{"compound": "monoclinic holmium oxysulfate", "space_group": "No. 15", "method": "ML-DFT (r2SCAN)", "remark": "without LO-TO splitting", "highest optical phonon frequency at Γ [1/cm]": 1196}
{"compound": "triclinic C₁₇H₁₃BrO₂Se", "space_group": "No. 2", "method": "ML-r2SCAN+rVV10", "remark": "without LO-TO splitting", "highest optical phonon frequency at Γ [1/cm]": 3117}
{"compound": "rhombohedral PdFeCd₂O₆", "space_group": "No. 146", "method": "ML-r2SCAN+U", "remark": "without LO-TO splitting", "highest optical phonon frequency at Γ [1/cm]": 608}
{"compound": "rhombohedral HfY₂CaSe₆", "space_group": "No. 146", "method": "ML-r2SCAN+rVV10", "remark": "without LO-TO splitting", "highest optical phonon frequency at Γ [1/cm]": 236}
{"compound": "monoclinic WIn₆O₁₂", "space_group": "No. 8", "method": "ML-DFT (r2SCAN)", "remark": "without LO-TO splitting", "highest optical phonon frequency at Γ [1/cm]": 830}
{"compound": "trigonal H₂HfF₆", "space_group": "No. 162", "method": "ML-DFT (r2SCAN)", "remark": "without LO-TO splitting", "highest optical phonon frequency at Γ [1/cm]": 2366}
{"compound": "Cr2S2BrCl", "space_group": "Pmm2", "method": "ML-r2SCAN+rVV10", "remark": "without LO-TO splitting", "highest optical phonon frequency at Γ [1/cm]": 392}
{"compound": "triclinic C₂₄H₂₄MnN₆O₁₀", "space_group": "No. 2", "method": "ML-r2SCAN+rVV10", "remark": "without LO-TO splitting", "highest optical phonon frequency at Γ [1/cm]": 3511}